Machine-learning estimates for materials that may not exist (not simulated directly)

crystal  symmetry  theory  θ<sub>Debye</sub> [K]
In<sub>3</sub>(PO<sub>4</sub>)<sub>2</sub>  #143  ML-r2SCAN meta-GGA  299
ordered Al<sub>0.75</sub>In<sub>1.25</sub>S<sub>3</sub>  #11  ML-r2SCAN meta-GGA  281
AgBC<sub>4</sub>N<sub>4</sub>  #215  ML-r2SCAN meta-GGA  166
Ca3MgAl3Ga3Ge4Pt  P3m1  ML-r2SCAN meta-GGA  352
Ca16VSi7O32  P1  ML-r2SCAN meta-GGA  563
YAl(BO<sub>3</sub>)<sub>2</sub>  #148  ML-r2SCAN meta-GGA  723
ScHfSn  P4/nmm  ML-r2SCAN meta-GGA  255
La<sub>2</sub>Al<sub>3</sub>AuP<sub>4</sub>  #115  ML-r2SCAN meta-GGA  295
Zr<sub>2</sub>NiPd<sub>3</sub>Y<sub>2</sub>  #156  ML-r2SCAN meta-GGA  258
GaFeNiPt  #139  ML-r2SCAN meta-GGA  305
ScMnZn<sub>17</sub>  #160  ML-r2SCAN meta-GGA  358
Gd3Ti3Fe3MoN14  R-3m  ML-r2SCAN meta-GGA  582